Rough figures, taken from calculations and perturbed at random

* monoclinic HfO2 [P21/c], C on O's site next to Ti on Hf's site: approximate HSE06 hybrid DFT (remark: some electrons of C_O–Ti_Hf(-3) may be the host's own) pairing energy (positive = bound) for Fermi level at the conduction band minimum -0.86 eV
* α-aluminum oxide, C_Al-v_Al associate: approximate HSE06 hybrid DFT (remark: the host may rearrange around C_Al–v_Al(-7); C_Al–v_Al(-7) may not be converged; the host may rearrange around C_Al(-3); v_Al can rearrange into a lower defect) pairing energy (positive = bound) for (C_Al–v_Al)^7- formed from C_Al^3- + v_Al^3- + e⁻ -1.21 eV
* gallium(III) nitride, In_Ga-Li_i associate: approximate HSE06 hybrid DFT pairing energy (positive = bound) for neutral pair from neutral constituents -0.39 eV
* HZO [Pc, No. 7], v_O-v_Zr associate, alloy with ordered site occupancy: approximate HSE06 hybrid DFT (remark: v_Zr can rearrange into a lower defect) pairing energy (positive = bound) for Fermi level in the middle of the gap 3.04 eV